Estimates, from a fitted model

Similarly, the ML-estimated lattice constant a of cubic Li3ClO [Pm-3m, No. 221] is 4.07 angstroms.
Similarly, the ML-estimated lattice constant a of tetragonal Rh2CeB2Si [I4/mmm, No. 139] is 4.76 angstroms.
Similarly, the ML-estimated lattice constant a of hexagonal Ni4CeSb8 [P6/mmm, No. 191] is 6.8 angstroms.